Surrogate-model predictions

3C-silicon carbide, complex of phosphorus replacing silicon and a carbon-site vacancy by ML-HSE06 hybrid DFT → complex binding energy for (P_{Si}-V_{C}) (q = +2) from P_{Si} (q = +1) + V_{C} (q = +1) (positive = bound) 0.28 eV
diamond cubic Si [Fd-3m], interstitial Mn next to interstitial N by estimated HSE06 hybrid DFT → complex binding energy for Fermi energy at the conduction band edge (positive = bound) 2.19 eV
monoclinic HfO2 [P21/c], Y on Hf's site next to interstitial Li by estimated HSE06 hybrid DFT → complex binding energy for (Y_{Hf}-Li_{i}) (q = 0) from Y_{Hf} (q = -1) + Li_{i} (q = +1) (positive = bound) 0.32 eV
alpha-alumina [R-3c], complex of scandium replacing aluminum and scandium replacing aluminum by surrogate HSE06 hybrid DFT → complex binding energy for (Sc_{Al}-Sc_{Al}) (q = -1) from Sc_{Al} (q = -1) + Sc_{Al} (q = 0) (positive = bound) 0.67 eV
alpha-gallium nitride, complex of aluminum replacing gallium and an interstitial vanadium atom by ML-predicted HSE06 hybrid DFT → complex binding energy for neutral defects (positive = bound) 0.07 eV
bixbyite indium oxide, complex of yttrium replacing indium and an interstitial sodium atom by estimated HSE06 hybrid DFT → complex binding energy for neutral defects (positive = bound) 0.02 eV
cubic diamond (carbon), complex of a substitutional gallium impurity and an interstitial copper atom by ML-HSE06 hybrid DFT → complex binding energy for Fermi energy at the conduction band edge (positive = bound) -0.26 eV
h-boron nitride [P63/mmc], complex of niobium replacing boron and a boron-site vacancy by ML-estimated HSE06 hybrid DFT → complex binding energy for (Nb_{B}-V_{B}) (q = +2) from Nb_{B} (q = +2) + V_{B} (q = 0) (positive = bound) 2.7 eV
monoclinic zirconia, complex of arsenic replacing zirconium and antimony replacing zirconium by ML-estimated HSE06 hybrid DFT → complex binding energy for (As_{Zr}-Sb_{Zr}) (q = -4) from As_{Zr} (q = -3) + Sb_{Zr} (q = -1) (positive = bound) -0.11 eV
α-quartz GeO2 [P3121], Al on Ge's site next to Ta on Ge's site by ML-estimated HSE06 hybrid DFT → complex binding energy for (Al_{Ge}-Ta_{Ge}) (q = 0) from Al_{Ge} (q = -1) + Ta_{Ge} (q = +1) (positive = bound) 0.88 eV
IGZO [P2/m], complex of a gallium-on-zinc antisite defect and phosphorus replacing gallium, chemically ordered alloy by ML-HSE06 hybrid DFT → complex binding energy for (Ga_{Zn}-P_{Ga}) (q = +1) from Ga_{Zn} (q = +1) + P_{Ga} (q = 0) (positive = bound) 0.16 eV
wurtzite aluminum nitride [P63mc], complex of tin replacing aluminum and an interstitial hydrogen atom by ML-HSE06 hybrid DFT → complex binding energy for neutral defects (positive = bound) 3.39 eV